LiTlTeO4 (P6_3, No. 173) / ML-r2SCAN + spin-orbit coupling / CB spin-splitting coefficient α 0.1547 eV Å
CaPtS2 (Cmcm, No. 63) / ML-r2SCAN + spin-orbit coupling / CB spin-splitting coefficient α 0.0000 eV Å
KNa3PbO4 (P-1) / ML-r2SCAN + spin-orbit coupling / CB spin-splitting coefficient α 0.0000 eV Å
CaLaAgTe2Se (Cmcm, No. 63) / ML-r2SCAN + spin-orbit coupling / CB spin-splitting coefficient α 0.0000 eV Å
Na2La2O(BO3)2 (P1, No. 1) / ML-r2SCAN + spin-orbit coupling / CB spin-splitting coefficient α 0.0588 eV Å
CrAlF6 (P-31c) / ML-r2SCAN + spin-orbit coupling / CB spin-splitting coefficient α 0.0000 eV Å
K2SbHCl6 (P1, No. 1) / ML-r2SCAN + spin-orbit coupling / CB spin-splitting coefficient α 0.1641 eV Å
Ba3ZnPtO6 (R-3c) / ML-r2SCAN + spin-orbit coupling / CB spin-splitting coefficient α 0.0000 eV Å
Na3PaTe4 (Cmm2, No. 35) / ML-r2SCAN + spin-orbit coupling / CB spin-splitting coefficient α 0.1836 eV Å
Sr2Mn(OH)8 (P2_1/c, No. 14) / ML-r2SCAN + spin-orbit coupling / CB spin-splitting coefficient α 0.0000 eV Å
Rb2BeCl4 (P21/m) / ML-r2SCAN + spin-orbit coupling / CB spin-splitting coefficient α 0.0000 eV Å
Fr2CsK6Sr3F15 (Immm, No. 71) / ML-r2SCAN + spin-orbit coupling / CB spin-splitting coefficient α 0.0000 eV Å